Values estimated by a neural network for materials that may not exist (not simulated directly)

ML-r2SCAN meta-GGA predicts that Zn6Se2SO3 in Fddd (remark: without LO-TO splitting) has a highest phonon wavenumber at q = 0 (without LO–TO splitting) of 533 cm⁻¹.
ML-r2SCAN+U predicts that Na2NiMnO4 in P2/m (remark: without LO-TO splitting) has a highest phonon wavenumber at q = 0 (without LO–TO splitting) of 598 cm⁻¹.